Machine-learning estimates, not calculations

With ML-predicted HSE06, we obtain for the Al_{Hf}–O_{i} pair in ferroelectric orthorhombic hafnium dioxide a complex binding energy (Al_{Hf} (q = -1) + O_{i} (q = 0) ⇌ (Al_{Hf}-O_{i}) (q = -1), positive = bound) of 0.65 eV. Calculations on the V_{N}–C_{i} pair in wurtzite aluminium nitride with estimated HSE06 yield a complex binding energy (V_{N} (q = +1) + C_{i} (q = +1) ⇌ (V_{N}-C_{i}) (q = +2), positive = bound) of 1.69 eV. Calculations on the Y_{Zr}–Na_{i} pair in baddeleyite (zirconium oxide) with ML-HSE06 yield a complex binding energy (neutral defects, positive = bound) of 4.93 eV. With ML-predicted HSE06, we obtain for the Sn_{Al}–Zr_{Al} pair in corundum (aluminium oxide) a complex binding energy (Sn_{Al} (q = -1) + Zr_{Al} (q = -1) ⇌ (Sn_{Al}-Zr_{Al}) (q = -2), positive = bound) of 1.04 eV. With ML-estimated HSE06, we obtain for the Ga_{i}–N_{i} pair in monoclinic gallia a complex binding energy (E_F = E_v + E_g/2, positive = bound) of 1.42 eV. With ML-estimated HSE06, we obtain for interstitial Cl next to interstitial Si in Si2N2O in Cmc21 a complex binding energy (neutral defects, positive = bound) of 2.82 eV. With surrogate HSE06, we obtain for Ge on In's site next to N on P's site in zinc-blende InP in F-43m a complex binding energy (neutral defects, positive = bound) of -0.09 eV. Calculations on the Cu–vacancy pair moving on the B sublattice in zincblende boron monoarsenide in F-43m, No. 216 (+1 charge state) with ML-estimated HSE06 yield a migration barrier of 3.12 eV. Calculations on I_{i} migration in zincblende cadmium(II) telluride in F-43m, No. 216 (+1 charge state) with estimated r2SCAN yield a migration barrier of 0.87 eV. Calculations on As on O's site next to Y on Sn's site in rutile SnO2 in P42/mnm with ML-predicted HSE06 (remark: shallow levels aren't counted) yield a transition level ε(0/-1) measured down from the CBM of 0.47 eV. With estimated HSE06, we obtain for the Be_{C}–Fe_{i} pair in 4H-carborundum a complex binding energy (neutral defects, positive = bound) of 3.64 eV. Calculations on Zn on Ga's site next to interstitial Mn in zinc-blende GaAs in F-43m with ML-predicted HSE06 yield a complex binding energy (neutral defects, positive = bound) of 1.4 eV. Calculations on the Ge_{Zn}–Sn_{Zn} pair in zincblende zinc(II) sulfide with ML-HSE06 yield a complex binding energy (Ge_{Zn} (q = 0) + Sn_{Zn} (q = +2) ⇌ (Ge_{Zn}-Sn_{Zn}) (q = +2), positive = bound) of 0.36 eV. With ML-estimated HSE06, we obtain for the Zn_{Si}–O_{i} pair in β-trisilicon tetranitride (remark: shallow levels aren't counted) an acceptor ionization energy (0/-1) of 0.82 eV. With surrogate HSE06, we obtain for the S_{N}–Ni_{i} pair in wurtzite gallium(III) nitride a complex binding energy (S_{N} (q = +1) + Ni_{i} (q = +2) ⇌ (S_{N}-Ni_{i}) (q = +3), positive = bound) of -1.23 eV. With ML-estimated HSE06, we obtain for Hf on Sn's site next to interstitial Cr in alpha-SnO in P4/nmm (remark: shallow levels aren't counted) a transition level ε(+3/+2) measured from the VBM of 0.13 eV. With ML-r2SCAN, we obtain for Hf migration by the interstitial mechanism in YF3 in Pnma (orthorhombic, charge +2) a migration barrier of 1.77 eV. With ML-estimated r2SCAN, we obtain for Cd_{i} migration in zincblende aluminium arsenide in F-43m, No. 216 (+2 charge state) a migration barrier of 0.65 eV. Calculations on Co migration by the interstitial mechanism in BN in F-43m (zinc-blende, charge 0) with ML-estimated r2SCAN yield a migration barrier of 0.72 eV. With ML-predicted HSE06, we obtain for Ca on Be's site next to interstitial H in wurtzite BeO in P63mc a complex binding energy (Ca_{Be} (q = -2) + H_{i} (q = -1) ⇌ (Ca_{Be}-H_{i}) (q = -3), positive = bound) of -0.05 eV. Calculations on the complex formed by As on a lattice site and vanadium at an interstitial site in diamond cubic elemental silicon in Fd-3m, No. 227 with ML-estimated HSE06 (remark: shallow levels aren't counted) yield a transition level ε(+1/0) measured from the VBM of 0.82 eV. With ML-predicted HSE06, we obtain for the C–vacancy pair moving on the O sublattice in garnet Y3Al5O12 in Ia-3d, No. 230 (+2 charge state) a migration barrier of 1.86 eV. With estimated r2SCAN, we obtain for N migration by the vacancy mechanism in ZnO in P63mc (wurtzite, on O's site, paired with a vacancy of O, charge +3) a migration barrier of 1.36 eV. With ML-HSE06, we obtain for Nb on Zn's site next to a vacancy of Zn in ZnTe in F-43m a complex binding energy (Nb_{Zn} (q = +1) + V_{Zn} (q = -1) ⇌ (Nb_{Zn}-V_{Zn}) (q = 0), positive = bound) of 0.46 eV.